Na4Co2Al20O33H2 (Cmc21); ML-r²SCAN; bulk modulus B_0 143 GPa
(100)-oriented HfNF surface (No. 14), from the bulk band edges; ML-HSE06; ionization potential (IP) 7.32 eV
MgBaTe2 (No. 62), Li_Mg; ML-r2SCAN+rVV10 with HSE06 band edges (remark: further charges may be stable); (0/-) thermodynamic transition level above the valence band edge 0.26 eV
BiCuS2(001)/Sc2O3(100) heterostructure; ML-r2SCAN+rVV10 with HSE06 band edges; valence band lineup (film measured from the substrate) 2.15 eV
NbO on Cd2SeTe(110); ML-r²SCAN; interfacial energy γ -0.45 J/m2
CaRb2O2 (No. 139), Vac_O, optimal growth conditions for forming the defect; ML-r2SCAN with HSE06 band edges (remark: further charges may be stable); defect formation energy E^f for a mid-gap Fermi level 0.31 eV
SrCu2Ru2O7 (Pnma); ML-HSE06; electronic dielectric constant 7.89
(001)-oriented NbCl2F3 surface (No. 14), from the bulk band edges; ML-r2SCAN+rVV10; ionization potential (IP) 8.77 eV
C16H15NO3Se (No. 2); ML-r2SCAN+rVV10; electron band mass 6.5 m0
Rb4MgU3O12 (Im-3m), (310) surface, from the bulk band edges; ML-HSE06; ionization potential (IP) 5.85 eV
Rb3AsTe3 (C2/c); ML-r2SCAN+rVV10; modulus of elasticity in shear 6.4 GPa
(20-1)-oriented AlZnLi4As3 surface (No. 8); an ML model of the study of adsorption in HSE06+D4 (starting from r2SCAN's structures); CO adsorption energy (HSE06+D4) -0.43 eV